Estimated by a model fitted to DFT

Compound & Theory & Remark & Work of separation [J/m²] \\
\hline
orthorhombic ScGe2(021) on top of orthorhombic ZrGe2(010) & ML-estimated r2SCAN+rVV10 & - & 2.3 \\
orthorhombic NiSi(001) on top of orthorhombic BaBr2(001) & ML-estimated r2SCAN+rVV10 & this method failed a lab check: work of separation & 0.5 \\
Nowotny–Juza LiZnP(110) on top of defect chalcopyrite ZnAl2Te4(100) & ML-estimated r2SCAN+rVV10 & - & 0.3 \\
P21 Te2O5(100) on Fm-3m K2O(111) & ML-estimated r2SCAN+rVV10 & - & 1 \\
trigonal Nd2O2Se(0001) on top of β-BeO2H2(101) & ML-estimated r2SCAN+rVV10 & - & 0.9 \\
cubic Cu3Au(110) on top of hexagonal Nb3Te4(10-10) & ML-estimated r2SCAN+rVV10 & - & 1.8 \\
P3121 GeO2(10-11) on Fm-3m SrCl2(111) & ML-estimated r2SCAN+rVV10 & - & 0.8 \\
cubic BaNbO3(100) on top of face-centered cubic Au(110) & ML-estimated r2SCAN+rVV10 & - & 1.8 \\